Surrogate-model predictions

cubic AlSb(111)B covered by trigonal Sc$_2$C(0001) by surrogate r2SCAN+rVV10 (remark: this method failed a lab check: work of separation) => ideal work of separation 2.4 J/m²
half-Heusler DyNiSb(110) covered by cubic InSb(110) by surrogate r2SCAN+rVV10 => ideal work of separation 1.6 J/m²